Output of a DFT surrogate for possibly hypothetical materials (not first-principles results).

an ML model of the study of adsorption in HSE06+D4 (starting from r2SCAN's structures) run on Hf₈Fe₃Te₈Ru (space group P6̄c2), (0001) face finished: adsorption energy ΔE_H calculated with HSE06+D4 = -1.28 eV
ML-r²SCAN run on Sc₃FeC₄ on a CdSe(0001) substrate finished: specific interface energy γ_i = -1.33 J/m²